Within ML-r2SCAN+rVV10, Li₂Ni₃Bi₂ [P2₁/c, No. 14] is found to have a compression modulus of 69 GPa.